At the ML-DFT (r2SCAN) level, Hf-Zr-Mg-Sr-O-N glass (cation ratio Hf:Zr:Mg:Sr = 46:34:12:8, N/(N+O) = 0.83) (remark: a learned potential made the glass) shows a static dielectric constant of 24.5. According to ML-DFT (r2SCAN), a (11$\bar{2}$0)-oriented Sc$_2$SbS surface (R3m, no. 160) has a surface energy of 0.82 J/m2. According to ML-r2SCAN+rVV10, Sc(0001) on a Ta-terminated tungsten carbide-type TaN(0001) substrate (remark: this method failed a lab check) has an ideal work of separation (W$_{sep}$) of 4.07 J/m2. According to ML-DFT (r2SCAN), Ba$_3$SnZr$_2$O$_9$ (P$\bar{3}$m1, no. 164) has a bulk modulus B$_0$ of 161 GPa. According to ML-RPBE, the (10-1) surface of Ba3SiO (C2/c) has a RPBE-calculated carbon adsorption energy ΔE_C* of 2.92 eV. At the ML-hybrid DFT (HSE06) level, SrIn(PO4)2 (P-3m1) shows an estimated electronic band gap of 0.00 eV. At the ML-DFT (r2SCAN) level, ThPN$_3$ (Cmcm, no. 63) shows an elastic shear modulus of 88 GPa. According to ML-r2SCAN+rVV10 with HSE06 band edges, Pm-3m Sc3InN(100) on C2/c V2Se9(110) (remark: this method failed a lab check) has an n-type SBH of 0.72 eV. At the ML-DFT-PBEsol level, Mn$_2$Pd$_8$S (C2/m, no. 12) shows a ρ(300 K) of 36.7 micro-ohm cm. At the ML-DFT (r2SCAN) level, amorphous Si53Sc31Sr11Ti5 oxynitride with 14% N (remark: a learned potential made the glass) shows a formation energy of -2.94 eV/atom. According to ML-r2SCAN with hybrid band edges, the 4H-SiC–a-P$_{0.8}$Ta$_{0.2}$O$_{2.5}$ interface (remark: a learned potential made the glass; this method failed a lab check) has a conduction band offset (CBO, barrier for electrons) of 3.30 eV. According to ML-DFT (r2SCAN), a neutral vacant Ta site (Va$_\text{Ta}$) in Sr$_2$LaTa$_3$O$_{11}$ (Immm, no. 71) (Ta-rich limit) has a formation enthalpy of 15.30 eV. According to ML-r2SCAN+rVV10, BiAsS3 (R-3c) (remark: without LO-TO splitting) has a highest Γ-point phonon frequency of 321 cm^-1. At the ML-DFT (r2SCAN) level, Hf$_4$GaSnN$_2$ (P$\bar{6}$m2, no. 187) shows an intraband plasma frequency of 4.68 eV. According to ML-DFT (r2SCAN), a neutral vacant O site (Va$_\text{O}$) in TiIrO$_4$ (Pnnn, no. 48) (O-rich limit) has a formation enthalpy of 3.40 eV. According to ML-r2SCAN with HSE06 band edges, a VCoSi/InP(001) stack (remark: this method failed a lab check) has an n-type SBH of 0.39 eV.